Source of all values: a machine-learned model estimating the named method's output, not calculations or measurements. Some random noise has been added.

Checked the surrogate HSE06 binding energy (cost of moving the two defects far apart, all species neutral) for a complex of Fe at an interstitial site and Bi at a site normally held by La at nearest-neighbour separation in hexagonal La2O3 and got 1.89 eV.
What does surrogate r2SCAN give for the segregation energy (minimum dopant energy over interface sites minus its energy within the semiconductor) of N on the Ge sublattice at the interface between TaPd3 and Ge(111) (remark: an idealized interface)? -1.43 eV.
The surrogate HSE06 prediction for the neutral binding energy (referenced to the two isolated neutral defects, positive if pairing is favoured) of a pair of adjacent defects in SiGe, ordered as zinc blende (the real alloy is random) comprising W occupying one Ge site and substitutional As on the Si site is 2.0 eV.
Next is the nearest-neighbour pair of B at an interstitial site and substitutional Al on the Si site in silicon, where surrogate HSE06 puts the binding energy (separated minus paired, all defects neutral) at 2.1 eV.
Surrogate HSE06 interstitial-to-cluster binding energy for a dopant-vacancy complex of composition Al4V in Ge (Fd-3m) after capturing the W_i defect (remark: all defects neutral): 3.0 eV.
The surrogate r2SCAN data give the segregation energy (negative when the best interface site is more stable than a site inside the semiconductor) for Ni at an interstitial site at the amorphous Zr0.9Y0.1O1.95/Si(001) interface (remark: an idealized interface; a learned potential made the glass) as -0.24 eV.
The surrogate r2SCAN+rVV10 functional places the interfacial work of separation for Ir(111) in contact with ZrO2(101) (tetragonal zirconia structure) across an interface containing 6.6 atoms of N per square nanometre (remark: this method failed a lab check: a work of adhesion's change between two substrates) at 1.0 J/m².
Density functional theory with surrogate r2SCAN+rVV10 puts the work of separation (relaxed separated slabs minus the joined interface, per unit area, with the impurity on its preferred side) for the Os(0001)/Nb2O5(111) (B-type pentoxide structure) interface after the addition of 4.0 B atoms per square nanometre (remark: this method failed a lab check: a work of adhesion's change between two substrates) at 1.82 J/m².
With the surrogate HSE06 functional, the binding energy (cost of moving the two defects far apart, all species neutral) for the 1NN complex of As occupying one S site with one Te atom in place of a host S atom in monolayer WS2 works out to 0.9 eV.
This section concerns an interstitial Mo atom in the first coordination shell of As occupying one Te site in zinc-blende CdTe (remark: all defects neutral), whose pair binding energy in surrogate HSE06 is 1.89 eV.
For Pd(001) deposited over H at a dose of 7.2e14 cm^-2 on rutile-type RuO2(100) (remark: this method has passed no lab check, and failed one on pairs that react), we find the surrogate r2SCAN+rVV10 relaxed work of separation (cost per unit area of detaching the film, with the impurity on the more favourable face) to be about 1.6 J/m².
With the surrogate r2SCAN functional, the segregation energy (energy change on moving the dopant from inside the semiconductor to its most stable interface site) for B on the Si sublattice sitting between the ScRh3 film and the Si(001) surface (remark: an idealized interface) works out to -0.60 eV.
Question: For one H atom in an interstitial position immediately neighbouring an interstitial Nb atom in silicon, what is the pair dissociation energy (energy needed to split the neutral pair into isolated neutral defects) in surrogate HSE06? Answer: 1.84 eV.
Method: surrogate HSE06; property: binding energy; structure: one Ni atom in place of a host Ge atom with the Ru_i defect as its nearest neighbour in Ge (Fd-3m) (remark: all defects neutral); value: 1.6 eV.
The surrogate r2SCAN result for the bulk-to-interface segregation energy of the In-on-Si substitution at the interface of Si3Ge(001) with an overlayer of amorphous Al2O3 (remark: an idealized interface; a learned potential made the glass) is -1.5 eV.
Going by surrogate r2SCAN, the work of separation (relaxed, with the impurity staying on whichever surface gives the lower energy) for the Ag(111)/rhenium diboride-type ReB2(11-20) boundary decorated with 0.60 ML of Si (remark: not checked against measurements) should be 1.2 J/m².
The surrogate HSE06 result for the pair binding energy (energy of the isolated neutral defects minus that of the neutral pair) of the 1NN complex of the Al interstitial with the C_B substitutional defect in BN (F-43m) is about 1.94 eV.
For interstitial Pd immediately neighbouring the C interstitial in SiGe, the defect binding energy (pair and separate parts all uncharged, positive means bound) at the surrogate HSE06 level of theory is 1.2 eV.
